Estimated by a model fitted to DFT

## P63mc MgTe(10-10) on P41212 TeO2(110)
ML-estimated r2SCAN+rVV10 results
work of separation W$_{sep}$: 0.7 J/m2

## SrPd$_{2}$(110) [Fd$\bar{3}$m]/aluminum nitride (11$\bar{2}$0) [P6$_{3}$mc] interface
ML-estimated r2SCAN+rVV10 results
remark: this method failed a lab check: work of separation
work of separation W$_{sep}$: 1.7 J/m2

## ditantalum nitride (10$\bar{1}$0) [P$\bar{3}$1m]/boron suboxide (01$\bar{1}$2) [R$\bar{3}$m] interface
ML-estimated r2SCAN+rVV10 results
remark: this method failed a lab check: work of separation
work of separation W$_{sep}$: 4.4 J/m2

## copper(111)/sodium tantalate (001)
ML-estimated r2SCAN+rVV10 results
remark: this method failed a lab check: a work of adhesion's change between two substrates
work of separation W$_{sep}$: 0.8 J/m2

## NdZn(111) [Pm$\bar{3}$m]/copper(100) [Fm$\bar{3}$m] interface
ML-estimated r2SCAN+rVV10 results
work of separation W$_{sep}$: 2.6 J/m2

## strontium(10$\bar{1}$0) [P6$_{3}$/mmc]/molybdenum disilicide (001) [I4/mmm] interface
ML-estimated r2SCAN+rVV10 results
work of separation W$_{sep}$: 2.2 J/m2

## Pt(001) on MgO(001) (rock salt structure)
ML-estimated r2SCAN+rVV10 results
remark: this method failed a lab check: a work of adhesion's change between two substrates
work of separation W$_{sep}$: 1.1 J/m2

## hafnium ditelluride (0001) [P$\bar{3}$m1]/Gd$_{2}$BiO$_{2}$(101) [I4/mmm] interface
ML-estimated r2SCAN+rVV10 results
work of separation W$_{sep}$: 0.6 J/m2

## Zr$_{5}$Si$_{3}$(0001) [P6$_{3}$/mcm]/vanadium aluminum carbide (0001) [P6$_{3}$/mmc] interface
ML-estimated r2SCAN+rVV10 results
work of separation W$_{sep}$: 4.5 J/m2

## Ba$_{4}$As$_{2}$O(110) [I4/mmm]/tin dioxide (110) [P4$_{2}$/mnm] interface
ML-estimated r2SCAN+rVV10 results
work of separation W$_{sep}$: 1.1 J/m2

## silver(110) [Fm$\bar{3}$m]/V$_{3}$Sn(110) [Pm$\bar{3}$n] interface
ML-estimated r2SCAN+rVV10 results
work of separation W$_{sep}$: 3.5 J/m2

## tin(100)/bismuth oxychloride (001)
ML-estimated r2SCAN+rVV10 results
remark: this method failed a lab check: a work of adhesion's change between two substrates
work of separation W$_{sep}$: 0.3 J/m2

## CoPt(001) [P4/mmm]/AgIn$_{5}$Se$_{8}$(001) [P$\bar{4}$2m] interface
ML-estimated r2SCAN+rVV10 results
remark: this method failed a lab check: work of separation
work of separation W$_{sep}$: 2.2 J/m2

## indium(101) [I4/mmm]/ditantalum boride (001) [I4/mcm] interface
ML-estimated r2SCAN+rVV10 results
work of separation W$_{sep}$: 2.7 J/m2

## CaZnF$_{4}$(112) [I4$_{1}$/a]/thorium silicate (100) [I4$_{1}$/amd] interface
ML-estimated r2SCAN+rVV10 results
work of separation W$_{sep}$: 1.5 J/m2

## molybdenum(110)/strontium molybdate (001)
ML-estimated r2SCAN+rVV10 results
remark: this method failed a lab check: a work of adhesion's change between two substrates
work of separation W$_{sep}$: 1.5 J/m2